# Approximate values from a learned model for possibly hypothetical materials

We ran ML-r²SCAN+rVV10 on Ba<sub>3</sub>In<sub>2</sub>Sb<sub>4</sub> (C2/c) and found that its predicted VBM–CBM gap is 0.67 eV.
We ran ML-hybrid DFT (HSE06) on Hf3InH3C3O13 (P3m1) and found that its predicted VBM–CBM gap is 5.08 eV.
We ran ML-DFT (r2SCAN) on the V<sub>3</sub>Ge/GaN (000-1) metal-semiconductor junction and found that its interfacial energy γ is 1.02 J m⁻².
We ran ML-DFT (r2SCAN) on a-HfO<sub>2</sub> covered by largely disordered IrTl, with 7 O/nm² at the interface (remark: a learned potential made the glass; this method failed a lab check) and found that its effective work function of the metal on the dielectric is 5.37 eV.